Note: every value here is a machine-learned estimate of the named method's result; none was calculated or measured. Some random noise has been added.

The binding energy (positive if they attract) (between neutral defects) for a pair made of manganese replacing titanium and nitrogen replacing oxygen (MnTi–NO) in rutile titanium dioxide, according to estimated HSE06, is about 1.97 eV.
Within estimated HSE06, the binding energy (positive if they attract) (between neutral defects) for Be replacing Ge paired with N in an interstitial position (Be_Ge–N_i) in zinc-blende SiGe (ordered mixed crystal) comes to 2.3 eV.
For the Na_i defect where amorphous Sc0.9Hf0.1O1.55 meets Si(001) (remark: an idealized interface; a learned potential made the glass), estimated r2SCAN gives the segregation energy per atom (most stable interface position minus a position inside the semiconductor) as -2.90 eV.
Turning to Pd at a substitutional site paired with Ta at an interstitial site (Pd_Ge–Ta_i) in Ge, the estimated HSE06 binding energy (positive if they attract) (between neutral defects) amounts to 2.2 eV.
Modelling LaB6(111) (calcium hexaboride type) covered first with 1.67 ML of hydrogen and then with Pb(001) (remark: this method has passed no lab check, and failed one on pairs that react) with estimated r2SCAN+rVV10, one finds that the interfacial work of separation (both surfaces relaxed, impurity retained by the one that binds it more strongly) is about 0.1 J/m^2.
The estimated HSE06 functional places the association energy (positive means attraction) for neutral defects for Al on Ge's site next to Ba on Ge's site in diamond-cubic Ge (Fd-3m) at 0.8 eV.
Property: pair binding energy (neutral pair from neutral constituents, isolated defects minus complex); system: vanadium in an interstitial position neighboring a Si vacancy in silicon-I; estimated HSE06 value: 3.2 eV.
This section concerns diamond-cubic Ge (Fd-3m) containing one chlorine atom in an interstitial position attached to a vacancy with three P on neighbouring lattice sites, whose trap binding energy (last interstitial only, all species neutral, positive if trapped) in estimated HSE06 is 2.8 eV.
For the binding energy of the complex (energy cost of separating the pair) for neutral pair from neutral constituents of the (Be_{Si}–Cu_{Si}) defect complex in Si, estimated HSE06 yields 1.07 eV.
Here the pair binding energy for neutral pair from neutral constituents (isolated defects minus complex) for rhenium at the germanium position adjacent to zirconium at the silicon position in zinc blende SiGe (F-43m, an ordered alloy) is given by estimated HSE06 as 1.9 eV.
What does estimated HSE06 give for the pair binding energy for neutral defects (> 0 is attractive) of a pair made of a nickel-for-gallium substitution and a niobium interstitial in zinc-blende GaSb? 1.7 eV.
Turning to Ta2C(01-11) (anti-CdI2 type) covered first with 4.3 atoms/nm² of chromium and then with NiAl(110) (remark: not checked against measurements), the estimated r2SCAN relaxed separation work amounts to about 2.56 J/m^2.
Next is the Ag(111)/MoB(110) (α-MoB type) boundary decorated with titanium impurities at 8.9e14 cm⁻² (remark: this method has passed no lab check, and failed one on pairs that react), where estimated r2SCAN+rVV10 puts the work of separation (relaxed, with the impurity staying on whichever surface gives the lower energy) at 2.61 J/m^2.
The energy of segregation (dopant at the optimal interface site minus dopant in the semiconductor) that estimated r2SCAN assigns to a single hydrogen interstitial at the interface of Zr6FeAl2 (relaxed from COD 8104156) on Si(001) (remark: an idealized interface) is -1.1 eV.
The estimated HSE06 number for the complex binding energy for neutral pair from neutral constituents (energy cost of separating the pair) of interstitial F next to interstitial Zn in alpha-SnO (P4/nmm) is about 1.1 eV.
The estimated HSE06 prediction for the binding energy (positive if they attract) (between neutral defects) of Na on Ge's site next to interstitial S in zinc-blende SiGe (F-43m, an ordered alloy) is 2.9 eV.
